Surrogate-model predictions

P6<sub>3</sub>/mmc Hf(10-11)/Pbam Ca<sub>2</sub>SnO<sub>4</sub>(010) was studied in ML-r2SCAN+rVV10 (remark: this method failed a lab check: work of separation), where its work per unit area to separate the interface into two free surfaces equals 5.21 J/m^2.